Predictions of a model fitted to DFT for known or invented materials.

Dy2NiSi2 (space group C2/m) by ML-r²SCAN -> bulk modulus 104 GPa
orthorhombic Rb3Tl3Ge2Se11 (space group Fmm2) by ML-r²SCAN -> bulk modulus 15.8 GPa
orthorhombic BaIn2AlSb (barium indium aluminum antimonide) (space group Imm2) by ML-r²SCAN -> bulk modulus 40.7 GPa
orthorhombic intermetallic La5IrPd2 (space group Pbam) by ML-r²SCAN+rVV10 -> bulk modulus 52 GPa
cubic intermetallic Ni2CaAl (space group Fm-3m) by ML-LDA -> bulk modulus 103 GPa
orthorhombic BaYAuTe3 (barium yttrium gold telluride) (space group Cmcm) by ML-r²SCAN+rVV10 -> bulk modulus 41.4 GPa
Sr3TaAs3O (space group Pnma) by ML-r²SCAN+rVV10 -> bulk modulus 48.4 GPa
rhombohedral YSbSe3 (space group R3m) by ML-r²SCAN -> bulk modulus 25.8 GPa
rhombohedral CaBi2PdO6 (calcium bismuth palladium oxide) (space group R3) by ML-r²SCAN -> bulk modulus 95 GPa
tetragonal NaTiON (space group I4_1md) by ML-r²SCAN -> bulk modulus 123 GPa
rhombohedral Ag3NiCr8Se16 (silver nickel chromium selenide) (space group R3m) by ML-r²SCAN -> bulk modulus 73 GPa
Fe9Ga7 (space group Cmmm) by ML-r²SCAN -> bulk modulus 141 GPa
cubic Yb3InC (ytterbium indium carbide) (space group Pm-3m) by ML-r²SCAN -> bulk modulus 59 GPa
hexagonal LiMo4B5 (lithium molybdenum boride) (space group P6/mmm) by ML-r²SCAN -> bulk modulus 251 GPa
rhombohedral Li4LaTi5H6O9 (space group R3m) by ML-r²SCAN -> bulk modulus 120 GPa
rhombohedral RbBa7Mn4Al6O24 (space group R-3) by ML-r²SCAN+U -> bulk modulus 102 GPa
monoclinic intermetallic La3Rh12Sc (space group C2/m) by ML-r²SCAN -> bulk modulus 164 GPa
MnFeCo2Au2Ga2 (space group P-4m2) by ML-r²SCAN -> bulk modulus 150 GPa
rhombohedral W2CCl (space group R-3m) by ML-r²SCAN -> bulk modulus 69 GPa
cubic intermetallic PrCr2Al20 (space group Fd-3m) by ML-r²SCAN -> bulk modulus 93 GPa
orthorhombic Cd5Te4O (space group Imm2) by ML-r²SCAN+rVV10 -> bulk modulus 46.7 GPa
BaNiInO4 (space group R-3) by ML-r²SCAN+U -> bulk modulus 115 GPa
triclinic Y2V4Cu10O23 (yttrium vanadium copper oxide) (space group P-1) by ML-r²SCAN+U -> bulk modulus 104 GPa
triclinic Cu16Al15AsTe8Se24 (space group P1) by ML-r²SCAN -> bulk modulus 66 GPa